Surrogate-model predictions

## CuAu-type InGaAs2, first-neighbour pair formed by a single In vacancy and the Sn-on-Ga substitution, an ordered alloy
ML-HSE06 results
binding energy associated with Sn_Ga(+1) + v_In(-2) + e⁻ → Sn_Ga–v_In(-2): 0.79 eV

## θ-Al2O3, Fe on Al's site next to interstitial Ni
estimated HSE06 results
binding energy of the neutral pair: 1.11 eV

## rutile TiO2 (P42/mnm), substitutional Y on the Ti sublattice paired with a Mn_i interstitial
estimated HSE06 results
remark: shallow levels aren't counted
+3/+2 level relative to the VBM: 1.21 eV

## monoclinic HfO2 (P21/c), first-neighbour pair formed by an interstitial Cr atom and an extra Mn atom between lattice sites
surrogate HSE06 results
remark: shallow levels aren't counted
location of ε(0/-1) above the valence band edge: 4.39 eV

## monoclinic ZrO2, C_Zr substitutional defect immediately neighbouring W on the Zr sublattice
ML-predicted HSE06 results
remark: shallow levels aren't counted
position of the +2/+1 level above the VBM: 3.2 eV

## bulk 2H-MoS2, carbon substituting for sulfur next to a Si_Mo substitution
surrogate HSE06 results
binding energy (Fermi level at mid-gap): 0.72 eV

## tetragonal GeO2, complex of a H atom at an interstitial site and a Na interstitial
estimated HSE06 results
pair binding energy (H_i(+1) + Na_i(+1) + 2 e⁻ → H_i–Na_i(0)): 0.08 eV

## 4H-SiC, In at a site normally held by C next to interstitial Li
ML-estimated HSE06 results
binding energy of the complex formed via In_C(-1) + Li_i(+1) → In_C–Li_i(0): 1.11 eV